Machine-learning estimates, not calculations

Calculations on calcium replacing a hafnium atom next to lanthanum replacing a hafnium atom in HfO2 in Pca21 with estimated HSE06 (remark: shallow levels aren't counted) yield a ε(+1/0) above the valence band maximum of 0.65 eV.
Calculations on the Mn_Al-V_Al pair in wurtzite AlN in P63mc with ML-predicted HSE06 (remark: shallow levels aren't counted) yield a ε(-1/-2) above the valence band maximum of 2.49 eV.
Calculations on Al at a La site paired with substitutional Ga on the La sublattice in hexagonal La2O3 with ML-estimated HSE06 (remark: shallow levels aren't counted) yield a 0/-2 thermodynamic level (from VBM) of 4.35 eV.
With ML-predicted HSE06, we obtain for the I_N substitutional defect paired with Se occupying one N site at nearest-neighbour distance in h-BN in P63/mmc an energy lowering upon pairing, I_N(0) + Se_N(0) → I_N–Se_N(0) of 0.42 eV.
Calculations on La on Zr's site next to Re on Hf's site in HfZrO4 in Pc (an ordered alloy) with estimated HSE06 (remark: shallow levels aren't counted) yield a transition level above valence band (+2/+1) of 2.5 eV.
Calculations on Fe substituting for In and substitutional Ge on the In site side by side in InGaZnO4 in P2/m (an ordered alloy) with ML-HSE06 yield a binding energy with pair and constituents neutral of 0.74 eV.
With ML-predicted HSE06, we obtain for Be substituting for Si directly beside Cd occupying one Si site in 4H-SiC (remark: shallow levels aren't counted) a transition level for -3/-4 relative to the VBM of 2.58 eV.
Calculations on F substituting for Si directly beside Pt on the Si sublattice in silicon with ML-estimated HSE06 yield a charge-conserving binding energy for F_Si(0) + Pt_Si(-1) → F_Si–Pt_Si(-1) of 2.24 eV.
Calculations on a complex of a Nb_Si substitution and S at an O site in α-quartz SiO2 with estimated HSE06 yield a fixed-charge binding energy for Nb_Si(+1) + S_O(+2) → Nb_Si–S_O(+3) of -0.16 eV.
With ML-predicted HSE06, we obtain for the 1NN complex of one B atom in place of a host Ga atom with one F atom in place of a host As atom in zinc-blende GaAs in F-43m (remark: shallow levels aren't counted) a transition level above valence band (+2/0) of 0.69 eV.
With ML-estimated HSE06, we obtain for silver replacing a zinc atom paired with interstitial carbon in wurtzite ZnO (remark: shallow levels aren't counted) a +2/+1 ionization level above the VBM of 0.19 eV.
With estimated HSE06, we obtain for beryllium in place of one aluminum atom paired with a nitrogen atom occupying an oxygen site in θ-Al2O3 a binding energy of the complex formed via Be_Al(+1) + N_O(+2) → Be_Al–N_O(+3) of 2.59 eV.
Calculations on mobile interstitial Mo in the +1 charge state in AlAs in F-43m (zinc-blende) with ML-predicted HSE06 yield an energy barrier for diffusion (excluding formation) of 1.6 eV.
With surrogate HSE06, we obtain for a complex of P substituting for Si and Pd on the Ge site in zinc-blende SiGe (an ordered alloy) (remark: shallow levels aren't counted) a depth of the +1/0 level below the CBM of 0.83 eV.
Calculations on the Mn_i-O_i complex in sinoite (Si2N2O) with ML-HSE06 (remark: shallow levels aren't counted) yield a +1/0 thermodynamic level below the CBM of 3.87 eV.
With ML-predicted HSE06, we obtain for the nearest-neighbour pair of the Zn_Ga substitutional defect and La at a site normally held by Ga in wurtzite GaN (remark: shallow levels aren't counted) a transition level above valence band (0/-1) of 0.8 eV.
Calculations on substitutional Y on the Ga sublattice paired with an extra, interstitial F atom in β-Ga2O3 with ML-predicted HSE06 (remark: shallow levels aren't counted) yield a location of ε(+1/0) above the valence band edge of 0.45 eV.
With surrogate HSE06, we obtain for Mn on the Ti sublattice adjacent to substitutional Y on the Ti site in anatase TiO2 in I41/amd (remark: shallow levels aren't counted) a ε(0/-1) referenced to the valence band edge of 1.38 eV.
With ML-HSE06, we obtain for boron substituting for indium next to silicon at an indium site in bixbyite In2O3 a complex binding energy with E_F at the conduction band's bottom of 0.52 eV.
Calculations on C substituting for Ti paired with Al occupying one Sr site at nearest-neighbour distance in tetragonal SrTiO3 in I4/mcm with estimated HSE06 yield a binding energy when E_F lies at the conduction band's bottom of 0.27 eV.
Calculations on the Lu_Sn-Si_O complex in litharge-type SnO with ML-predicted HSE06 (remark: shallow levels aren't counted) yield a thermodynamic +3/-1 level above the valence band of 0.59 eV.
Calculations on Ag substituting for Zr and one Mo atom in place of a host Zr atom side by side in monoclinic ZrO2 with estimated HSE06 (remark: shallow levels aren't counted) yield a -1/-2 thermodynamic level (from VBM) of 3.39 eV.